Estimated by a model fitted to DFT

* P63/m Ti3Se4(10-10) on P6/mmm SrAg5(11-21): ML-estimated r²SCAN+rVV10 ideal work of separation 1.16 J m-2
* CsPbBr₃(100) (Pm3̄m) covered by TbMg(100) (Pm3̄m): ML-estimated r²SCAN+rVV10 (remark: this method failed a lab check: work of separation) ideal work of separation 2.02 J m-2
* Ag₅SbS₄(110) (Cmc2₁) covered by Ni(111) (Fm3̄m): ML-estimated r²SCAN+rVV10 (remark: this method failed a lab check: work of separation) ideal work of separation 2.11 J m-2
* VH₂(110) (Fm3̄m) covered by ScGe₂(021) (Cmcm): ML-estimated r²SCAN+rVV10 ideal work of separation 2.12 J m-2
* P42/mnm TaO2(100) on Fm-3m PtIn2(111): ML-estimated r²SCAN+rVV10 ideal work of separation 0.49 J m-2
* Ba₂MgWO₆(100) (Fm3̄m) covered by LaSF(001) (P4/nmm): ML-estimated r²SCAN+rVV10 ideal work of separation 0.97 J m-2
* MgO(100) (Fm3̄m) covered by BaHfN₂(001) (P4/nmm): ML-estimated r²SCAN+rVV10 ideal work of separation 0.76 J m-2
* CdSe(100) (F4̄3m) covered by ThP(100) (Fm3̄m): ML-estimated r²SCAN+rVV10 (remark: this method failed a lab check: work of separation) ideal work of separation 1.29 J m-2